Machine-learning estimates, not calculations

Formula; Theory; Remark; Result
SrF2(110) (fluorite structure) covered by Ga(010); ML-predicted r2SCAN+rVV10; this method failed a lab check: a work of adhesion's change between two substrates; interfacial cleavage energy 0.4 J m-2
NiSi(011)/BaMg2Bi2(10-11); ML-predicted r2SCAN+rVV10; this method failed a lab check: work of separation; work of separation (WoS) 1.1 J m-2